ZrTi8C2N5 (P3_1) / ML-DFT-r2SCAN / cohesive energy Ec 6.70 eV atom⁻¹
MgCd2HgTe2Se2 (P-1) / ML-r2SCAN+rVV10 / predicted Eg^dir (with SOC) 0.86 eV
NaNb3V2O10 (P1) / ML-r2SCAN+U / C11 221 GPa
SrMgAlF7 (Fddd) / ML-r2SCAN shifted to the HSE06 gap / theoretical maximum power conversion efficiency of a 0.5 μm thick solar cell from direct absorption 0.0 %
titanium disulphide (R-3m), point defect Cl_{S}, at the defect's most favorable μ limit / ML-r2SCAN+rVV10 with HSE06 band edges (remark: further charges may be stable) / E_f(q = 0, EF = E_VBM) 0.43 eV
Mg2RuAl3 (P6_3/mmc) / ML-DFT-r2SCAN / resistivity–mean free path product along the worst axis 16.3 ×10⁻¹⁶ Ω m²
ordered PdGe0.25Si0.75 (Pm) / ML-DFT-r2SCAN / total DOS at the Fermi energy calculated with SOC 0.251 per eV per atom
Mg4AgGa3 (R-3m) / ML-DFT-r2SCAN (remark: probably metallic, and in good metals electrons carry most of the heat) / glass limit of κ_lat 0.659 W/mK
Mg5Au4In (P4/mmm) / ML-DFT-r2SCAN / C44 43.0 GPa
Ba2Sc2Sb2P (I4/mmm) / ML-r2SCAN+rVV10 (remark: probably metallic, and in good metals electrons carry most of the heat) / glass limit of κ_lat 0.485 W/mK
AgYS2 (I-42d) / ML-DFT-r2SCAN / electronic polarizability volume 14.5 Å³ per formula unit
sodium bismuth double tungstate (I-4) / ML-DFT-r2SCAN / strongest IR peak position 775 1/cm
Cu2MgPtO4 (P2/m) / ML-r2SCAN+U / highest long-wavelength LO phonon frequency ωLO 753 1/cm
Cu4OI2 (I-42m) / ML-r2SCAN+rVV10 / CB1–CB2 separation within the CBM spin channel 0.91 eV
Hf2TiC (Immm) / ML-DFT-r2SCAN / Debye temperature ΘD based on the mean phonon frequency ⟨ω⟩ 494 K
SiS2 (Ibam), interstitial H, in the growth that favours it most / ML-r2SCAN+rVV10 with HSE06 band edges (remark: further charges may be stable) / E_f(q = +1, EF = E_VBM) 0.26 eV